Approximate values from a learned model for known or invented materials:

The (120) surface plane of orthorhombic Ba2Pb2Te3 (space group Pnma) was studied in ML-r2SCAN+rVV10, where its E_surf equals 0.42 J/m².
The (110) surface plane of orthorhombic Tl5SbO5 (space group Cmc21) was studied in ML-DFT-r2SCAN, where its E_surf equals 0.16 J/m².
Within ML-DFT-r2SCAN, the (10-12) surface plane of hexagonal RbZnP (space group P63/mmc) is found to have an E_surf of 0.46 J/m².
Within ML-DFT-r2SCAN, the (101) surface plane of monoclinic Lu2Al3O7 (space group C2/m) is found to have an E_surf of 1.39 J/m².
Within ML-DFT-r2SCAN, the (221) surface plane of tetragonal MoTc (space group P42/mmc) is found to have an E_surf of 3.03 J/m².
The (0001) surface plane of rhombohedral NaCa2CuS3 (space group R3m) was studied in ML-r2SCAN+D4, where its E_surf equals 0.50 J/m².
The (51-1) surface plane of monoclinic CuCd (space group C2/m) was studied in ML-RPBE, where its E_surf equals 0.64 J/m².
Within ML-r2SCAN+rVV10, the (10-1) surface of SnGeTeS (space group P-1) is found to have an E_surf of 0.30 J/m².
Within ML-DFT-r2SCAN, the (11-20) surface plane of hexagonal Ir7Pb4B3 (space group P63/m) is found to have an E_surf of 0.92 J/m².
Within ML-DFT-r2SCAN, the (11-1) surface of Ho2Sc2Ti3O12 (space group P1) is found to have an E_surf of 1.24 J/m².
The (130) surface plane of orthorhombic YRe2AsC (space group Cmcm) was studied in ML-r2SCAN+rVV10, where its E_surf equals 1.73 J/m².
The (100) surface plane of orthorhombic Ca3O(CO4) (space group Pnma) was studied in ML-DFT-r2SCAN, where its E_surf equals 0.87 J/m².
The (011) surface plane of monoclinic Cd3UO6 (space group P21/c) was studied in ML-DFT-r2SCAN, where its E_surf equals 0.95 J/m².
Within ML-r2SCAN+rVV10, the (101) surface plane of monoclinic Li3Al3GeTe4Se4 (space group P2) is found to have an E_surf of 0.50 J/m².
Within ML-DFT-r2SCAN, the (150) surface plane of monoclinic Li10Au3Zr4GaCo2As10 (space group C2) is found to have an E_surf of 0.82 J/m².
The (100) surface plane of tetragonal SrHf6Ti3Sb4P8 (space group I-4m2) was studied in ML-DFT-r2SCAN, where its E_surf equals 0.96 J/m².